monoclinic YMg11Sn (C2/m)
functional: ML-r2SCAN meta-GGA
estimated energy band gap: 0.00 eV

monoclinic Pd4Cu3Sb2 (C2/m)
functional: ML-r2SCAN meta-GGA
estimated energy band gap: 0.00 eV